Predictions of a model fitted to DFT for possibly hypothetical materials (not simulated directly).

| Compound | Functional | Shortest film–substrate distance [Å] |
|---|---|---|
| P63/mmc LaSeF(10-10) on P21/m In6S7(101) | ML-r2SCAN+rVV10 | 2.30 |
| AlAs(110) [F4̄3m] with a PdSi(011) [Pnma] overlayer | ML-r2SCAN+rVV10 | 2.39 |
| MgAl₂O₄(100) [Fd3̄m] with an Ir₂Si(100) [Pnma] overlayer | ML-r2SCAN+rVV10 | 1.81 |
| BaSnO₃(110) [Pm3̄m] with a Hf₃AlN(001) [Cmcm] overlayer | ML-r2SCAN+rVV10 | 1.91 |
| BAs(110) [F4̄3m] with a Cu(110) [Fm3̄m] overlayer | ML-r2SCAN+rVV10 | 2.10 |
| BaSnO₃(110) [Pm3̄m] with a PrAlO₃(011̄2) [R3̄c] overlayer, lattice match 2 | ML-r2SCAN+rVV10 | 2.00 |
| SrS₂(001) [I4/mcm] with a SrSe(100) [Fm3̄m] overlayer, lattice match 2 | ML-r2SCAN+rVV10 | 3.07 |
| NiAl(110) [Pm3̄m] with a NbRuSb(110) [F4̄3m] overlayer | ML-r2SCAN+rVV10 | 2.46 |
| MoO₃(100) [Pnma] with an In(101) [I4/mmm] overlayer | ML-r2SCAN+rVV10 | 2.28 |
| Ta₂O₅(110) [C2/c] with an Au(111) [Fm3̄m] overlayer | ML-r2SCAN+rVV10 | 2.41 |
| AlInP₂(100) [P4̄m2] [zincblende (110)] with a BeSe(110) [F4̄3m] overlayer | ML-r2SCAN+rVV10 | 2.15 |
| NbN(101̄0) [P6̄m2] with a Mo₃Ga(111) [Pm3̄n] overlayer | ML-r2SCAN+rVV10 | 1.98 |
| AlWO₄(201̄) [C2/m] with an IrO₂(100) [P4₂/mnm] overlayer | ML-r2SCAN+rVV10 | 1.86 |
| TiO₂(100) [P4₂/mnm] with an AgGaTe₂(101) [I4̄2d] overlayer | ML-r2SCAN+rVV10 | 2.02 |
| ThO₂(110) [Fm3̄m] with a TaRuSb(110) [F4̄3m] overlayer | ML-r2SCAN+rVV10 | 1.96 |
| LuNiSb(110) [F4̄3m] with a NaI(100) [Fm3̄m] overlayer, lattice match 3 | ML-r2SCAN+rVV10 | 2.88 |